Estimates for ideal, clean interfaces

Within ML-predicted r2SCAN+rVV10, the PtSi(101)/RbTbSe₂(0001) interface (remark: this method failed a lab check: work of separation) is found to have an interface separation energy of 0.49 J/m^2.